# Estimates from a network trained on simulations for known or invented materials

crystal	symmetry	system	method	remark	result
Ti₀.₇₇Bi₀.₂₃Ox glass	-	-	ML-r2SCAN+rVV10	a learned potential made the glass	Young's modulus (Y) 101 GPa
Sr2Ba3In4	P-62m	(10-10) surface	ML-r2SCAN meta-GGA	-	surface energy 0.50 J m⁻²